# Surrogate-model predictions for known or invented materials (not simulated directly)

* DyRhSi (dysprosium rhodium silicide) (#62): ML-r2SCAN ε″ (interband, 1 eV) 28.2
* Mg-Tl-Zn compound Mg₂Tl₅Zn (#166): ML-r2SCAN ε″ (interband, 1.25 eV) 40.7
* Sc5Rh2Ga4 (Pbam): ML-r2SCAN resistivity–mean free path product (ρλ) 21.8 ×10⁻¹⁶ Ω m²
* Mn₃TeO₆ (#148), at 300 K: ML-r2SCAN 50% quantile of the κ_L-weighted phonon frequency distribution 57.8 cm^-1
* HgGeS (100) (#11): ML-r²SCAN+rVV10 mean of the two principal surface stresses (tension positive) 0.12 N/m
* Sc2Ni2Al (P4/mbm): ML-r2SCAN ε″ (interband, 2 eV) 18.4
* Ba₃SnRuPtO₉ (#1): ML-r2SCAN estimated dE_g/d ln V 0.34 eV
* Rb-W-Mo-Bi compound RbW₃₀Mo₁₂Bi₄ (#69): ML-r2SCAN estimated band-gap energy (incl. SOC) 0.00 eV